Machine-learning estimates, not calculations

{"compound": "MgBe₂N₂ (101̄1) covered by TiAlN₂ (001) [rock salt (100)]", "method": "ML-r2SCAN+rVV10", "remark": "this method failed a lab check: work of separation", "work of separation [J/m²]": 2.1}